Ba3Sr2Ta18Re12Bi3As12 (space group P4/mmm, no. 123), (101) slab / ML-r2SCAN+rVV10 / surface formation energy 1.8 J m⁻²